A fitted model's guesses (not first-principles results):

Formula	Space group	Case	Functional	Remark	Result
W₃Ru deposited on a-HfSiO₄	-	-	ML-r2SCAN	a learned potential made the glass	W_sep (unrelaxed) 1.6 J/m^2
monolayer WSSe (S side down) supported on PtTe	-	-	ML-r2SCAN+rVV10 with HSE06 band edges	this method failed a lab check	Schottky barrier Φ_n 0.8 eV
Zr₆SiBi₂	P-62m, No. 189	-	ML-r2SCAN	-	Drude plasma energy ħΩ_p 1.7 eV
P63/mmc Ru2B3(10-12) on Pbcn MgTe2O5(010)	-	-	ML-r2SCAN+rVV10 with HSE06 band edges	this method failed a lab check	Schottky barrier Φ_n 1.9 eV
Ti₄Sn₂AsS	P-6m2, No. 187	-	ML-r2SCAN	-	shear modulus G 56 GPa
AgCdScF6	P-31c	(0001) surface, from the bulk band edges	ML-r2SCAN	-	VBM depth below vacuum 6.6 eV
La₃BiSe₃	R3c, No. 161	-	ML-r2SCAN	without LO-TO splitting	highest phonon wavenumber at q = 0 (without LO–TO splitting) 167 1/cm
(01-1)-oriented Au₃Al(BrO₂)₄(BrO₃)₁₆ surface	P-1, No. 2	-	ML-r2SCAN+rVV10	-	surface energy γ 0.2 J/m^2
monolayer PtSe2 on Cd(10-10)	-	-	ML-r2SCAN+rVV10	-	W_ad (unrelaxed) 0.5 J/m^2
Zr(0001) on ZrO2(−111) (baddeleyite structure)	-	-	ML-r2SCAN+rVV10 with HSE06 band edges	-	Schottky barrier Φ_n 1.0 eV
MgGeS3	C2221	temperature: 300	ML-r2SCAN	-	isotopically pure average lattice thermal conductivity at 300 K (r2SCAN, BTE) 5 W/(m·K)
amorphous 40.8Y₂O₃–59.2SiO₂ (mol%)	-	-	ML-r2SCAN+rVV10	a learned potential made the glass	mass density (ρ) 4.2 g cm⁻³